Estimates, from a fitted model

Table. ML-estimated Poisson's ratio.
Ba6Cu3O12Rh2: 0.31
Bi2F8Zn: 0.32
Cu3IrN6O6: 0.32
NbVRe: 0.34
SmAgGe: 0.25
niobium monoselenide (NbSe) (Fm-3m, cubic): 0.29
SiB0.015Sb0.1017C0.9153: 0.18
Ba5Nb2O15Sb2: 0.27
MoGe: 0.25
BPTiZr: 0.21
CaCoIn4: 0.27
HHfCN: 0.27
Cl7Cs5Hg: 0.32
CuFe2: 0.32
Ca0.9Eu0.1: 0.29
GaN4Sc6Si: 0.21